# Surrogate-model predictions (not simulated directly)

formula  theory  remark  ideal work of separation (W<sub>sep</sub>) [J/m2]
Al(111) on Si2N2O(110) (sinoite structure)  ML-r2SCAN+rVV10  this method failed a lab check  1.65
S-terminated 211 MAX-structured Ti<sub>2</sub>SC(0001) covered by Sc(0001)  ML-r2SCAN+rVV10  this method failed a lab check  3.73
SnO2-terminated cubic perovskite-structured BaSnO<sub>3</sub>(001) covered by Fe(110)  ML-r2SCAN+rVV10  this method failed a lab check  2.33
orthorhombic perovskite-structured CaTiO<sub>3</sub>(100) covered by NiAl(110)  ML-r2SCAN+rVV10  this method failed a lab check  1.12
Ti-terminated Mn5Si3-structured Ti<sub>5</sub>Si<sub>3</sub>(10−11) covered by Re(0001)  ML-r2SCAN+rVV10  this method failed a lab check  4.38
rock salt-structured SrO(001) covered by Zn(0001)  ML-r2SCAN+rVV10  this method failed a lab check  0.81
TaN-terminated ε-Fe2N-structured Ta<sub>2</sub>N(10−11) covered by Ni(001)  ML-r2SCAN+rVV10  this method failed a lab check  3.62
B-type pentoxide-structured Nb<sub>2</sub>O<sub>5</sub>(111) covered by NiAl(110)  ML-r2SCAN+rVV10  this method failed a lab check  0.98